Estimates, from a fitted model

For each compound: ML-estimated enthalpy of formation from the elements [eV/atom]; ML-estimated atomic volume Ω [Å³ per atom]
ThCo3 intermetallic is -0.20 15.36
ThZnNi is -0.44 19.34
Sn3Mn6CePo2 is -0.32 20.8
manganese neptunium oxide (Mn4NpO5) is -2.28 12.01
lutetium protactinium sulfide (LuPaS4) is -1.97 22.0
NpSiO4 (space group I4_1/amd) is -3.38 12.49
thorium calcium tungsten oxide (ThCaW3O12) is -2.75 13.63
titanium thorium molybdenum sulfide (Ti6Th3Mo2S22) is -1.50 20.3